| crystal | space group | method | result |
|---|---|---|---|
| V2BrCl3 | No. 12 | ML-r2SCAN+U+rVV10 shifted to the HSE06 gap | RI at 589 nm (along c) 1.90 |
| Ag2TaS3 | Imm2 | ML-r2SCAN | interband part of Im ε(ω) at a photon energy of 2 eV 3.17 |
| Sc8ZnAg2 | No. 1 | ML-r2SCAN | √⟨v_F²⟩ 1.42 ×10⁵ m/s |
| CdInSbTe | Pmm2 | ML-r2SCAN+rVV10 | specific heat at constant volume at 298 K 0.203 J/g·K |